Estimates, from a fitted model

Table. ML-estimated band-gap energy [eV].
monoclinic Sn2BiTlSe7 [P21/c] = 1.1
Cd7TmO12 = 2.6
BiLaO3 = 2.7
Mn0.04Li0.96GaB14 = 1.7
KLuCdTe3 = 1.8
Pr4Si3O4 = 0.72
Tm0.1Dy1.9MoO6 = 3.2
AgNdTeS = 1.7